Machine-learning estimates for possibly hypothetical materials (not first-principles results)

ML-r²SCAN run on monoclinic B4TaO8Br [#14] finished: mean electron mass = 8.6 electron masses
ML-r2SCAN+U+rVV10 run on monoclinic Cr3Y2GdCl18 [#5] finished: mean electron mass = 10.5 electron masses
ML-r2SCAN+rVV10 run on monoclinic C18H38N4O7 [#5] finished: mean electron mass = 8.3 electron masses
ML-r2SCAN+rVV10 run on orthorhombic Au2FrAs [#63] finished: mean electron mass = 0.31 electron masses
ML-r²SCAN run on orthorhombic UYSr2O6 [#36] finished: mean electron mass = 4.8 electron masses
ML-r2SCAN+rVV10 run on Sn10H10Cl2N2O8 [P21/c] finished: mean electron mass = 1.03 electron masses
ML-r²SCAN run on tetragonal Mg3BaP2F2 [#141] finished: mean electron mass = 0.42 electron masses
ML-r²SCAN run on Be2TeO [I-42d] finished: mean electron mass = 0.42 electron masses
ML-r2SCAN+rVV10 run on orthorhombic Sn6Bi2Te9 [#63] finished: mean electron mass = 0.199 electron masses
ML-r2SCAN+rVV10 run on rhombohedral SnCdRb6Br10 [#167] finished: mean electron mass = 0.99 electron masses
ML-r2SCAN+rVV10 run on tetragonal Cr2VSr2S10 [#137] finished: mean electron mass = 6.9 electron masses
ML-r²SCAN run on cubic AmRa2GeO6 [#225] finished: mean electron mass = 3.3 electron masses
ML-r2SCAN+rVV10 run on rhombohedral Cd3CaBr8 [#166] finished: mean electron mass = 0.33 electron masses
ML-r2SCAN+rVV10 run on triclinic C15H15FZr2O3 [#2] finished: mean electron mass = 10.0 electron masses
ML-r²SCAN run on Cs6SO6 [R-3m] finished: mean electron mass = 0.52 electron masses
ML-HSE06 with spin-orbit coupling where it matters, over all directions run on Mg2CdTe3 [C2] finished: mean electron mass = 0.196 electron masses
ML-r2SCAN+rVV10 run on trigonal C6H8GdNO9S [#143] finished: mean electron mass = 20.6 electron masses
ML-r2SCAN+rVV10, without spin-orbit coupling, over all directions run on tetragonal CdHgSi2P4 [#87] finished: mean electron mass = 0.33 electron masses
ML-r²SCAN run on cubic ZnFrF3 [#221] finished: mean electron mass = 0.38 electron masses
ML-r²SCAN run on Ba3Ta6Sn4O26 [P-62m] finished: mean electron mass = 0.76 electron masses
ML-r2SCAN+rVV10 run on tetragonal MoSnO5 [#119] finished: mean electron mass = 0.98 electron masses
ML-r2SCAN+rVV10 run on monoclinic CH2ClHgN5 [#14] finished: mean electron mass = 0.97 electron masses
ML-HSE06 with spin-orbit coupling where it matters, over all directions run on orthorhombic Cr11Si24Te [#22] finished: mean electron mass = 0.95 electron masses
ML-r²SCAN run on YAu2O4 [C2/c] finished: mean electron mass = 3.7 electron masses
ML-r²SCAN run on orthorhombic CuGd2KS4 [#63] finished: mean electron mass = 0.75 electron masses
ML-r2SCAN+rVV10 run on monoclinic Sn2BeZnCs4Te8 [#9] finished: mean electron mass = 0.83 electron masses
ML-r2SCAN+rVV10 run on monoclinic NbRbSBr4 [#9] finished: mean electron mass = 2.45 electron masses
ML-r²SCAN run on tetragonal LaSbSe4 [#88] finished: mean electron mass = 0.47 electron masses
ML-r²SCAN run on monoclinic Nb6Sr2BaF20 [#11] finished: mean electron mass = 26.3 electron masses
ML-r²SCAN run on rhombohedral Nb2Ba3O8 [#148] finished: mean electron mass = 0.80 electron masses
ML-r2SCAN+rVV10 run on triclinic C10K4Fe2O7S [#2] finished: mean electron mass = 21.7 electron masses
ML-r2SCAN+rVV10 run on monoclinic RbF·4H2O [#14] finished: mean electron mass = 0.52 electron masses